The (1-10) surface of CoSnF4 (space group P-1) (from the bulk band edges) was studied in ML-r²SCAN+U, where its valence band maximum below the vacuum level equals 6.2 eV.
Within ML-r²SCAN, the rhombohedral Hf3N4 (10-11) surface (space group R-3m) (from the bulk band edges) is found to have a valence band maximum below the vacuum level of 4.9 eV.
Within ML-r²SCAN, the (121) surface of braggite (PdPt3S4) (from the bulk band edges) is found to have a valence band maximum below the vacuum level of 5.7 eV.
the orthorhombic Ba3BP3 (101) surface (space group Pnma) (from the bulk band edges) was studied in ML-HSE, where its valence band maximum below the vacuum level equals 3.0 eV.
The (100) surface of Ba2SrIn2P4 (space group C2/m) (from the bulk band edges) was studied in ML-HSE, where its valence band maximum below the vacuum level equals 4.4 eV.
Within ML-HSE, the (10-10) surface of MnF2 (space group P-6m2) (from the bulk band edges) is found to have a valence band maximum below the vacuum level of 7.1 eV.
the tetragonal TiPb2O4 (100) surface (space group P42/mbc) (from the bulk band edges) was studied in ML-HSE, where its valence band maximum below the vacuum level equals 5.0 eV.
the monoclinic Ge3Te3As4Ir2Ru3 (100) surface (space group Pm) (from the bulk band edges) was studied in ML-r²SCAN, where its valence band maximum below the vacuum level equals 5.0 eV.